Properties predicted by machine learning:

Within ML-HSE06 with spin–orbit coupling, InGaAs (In fraction 0.1875)/germanium (substrate: Si0.75Ge0.25(001)) (remark: this method failed a lab check) is found to have a valence-band offset (In0.1875Ga0.8125As minus Ge) of -0.49 eV. Within ML-r²SCAN, CoNi2Pt2 (130) (No. 65) is found to have an E_vac − EF of 4.99 eV.